ML estimates for known or invented materials (not first-principles results):

I-42m Cu2ZnSiTe4(001) on Ia-3 In2O3(100) was studied in ML-r2SCAN+rVV10 with HSE06 band edges, where its valence band offset (Cu$_2$ZnSiTe$_4$ relative to In$_2$O$_3$) equals 2.56 eV.
Within ML-RPBE, a (101) slab of orthorhombic NaPdIn (Pnma, No. 62) is found to have a RPBE ΔE$_{ads}$(*N) of 1.42 eV.
Within ML-HSE06 hybrid DFT, $\mathrm{Pd_{Ca}}$ in orthorhombic ordered CaSe$_{0.8}$S$_{0.2}$ (Immm, No. 71) (remark: further charges may be stable) is found to have a donor level (+1/0) above E$_v$ of 0.16 eV.
Within ML-DD-RSH-CAM, $\mathrm{S_{Se}}$ in cubic BeSe (F$\bar{4}$3m, No. 216) (remark: further charges may be stable) is found to have a donor level (+1/0) above E$_v$ of 0.01 eV.
orthorhombic SnNi$_2$S$_4$ (Amm2, No. 38) was studied in ML-r2SCAN+rVV10, where its predicted band-gap energy equals 0.14 eV.
Pnnm RuP2(001) on Immm Li2PdO2(011) was studied in ML-r2SCAN+rVV10 with HSE06 band edges, where its valence band offset (RuP$_2$ relative to Li$_2$PdO$_2$) equals 1.58 eV.
YCaO(BO3) (Pnma) was studied in ML-r2SCAN meta-GGA, where its conduction-band effective mass equals 0.60 m_0.
amorphous Co96B4 oxide was studied in ML-r2SCAN+rVV10 (remark: a learned potential made the glass), where its formation energy per atom equals -1.55 eV per atom.
tetragonal K$_2$FeYO$_4$ (I$\bar{4}$, No. 82) was studied in ML-r2SCAN+U, where its E$_f$ equals -2.36 eV per atom.
Within an ML model of a dielectric-dependent hybrid+SOC, the YLuO$_3$/Ba$_{0.5}$Pb$_{0.5}$SnO$_3$ heterojunction, coherently strained to (001)-oriented SrHfO$_3$ (remark: this method failed a lab check) is found to have a conduction band offset (Ba$_{0.5}$Pb$_{0.5}$SnO$_3$ relative to YLuO$_3$) of -3.69 eV.
amorphous Ge73Te14Se13 was studied in ML-r2SCAN+rVV10 (remark: a learned potential made the glass), where its formation energy per atom equals 0.11 eV per atom.
Within ML-r2SCAN+rVV10 with HSE06 band edges, Sc$_4$C$_3$(110)/InP(111)B is found to have a valence band offset (Sc$_4$C$_3$ relative to InP) of 1.03 eV.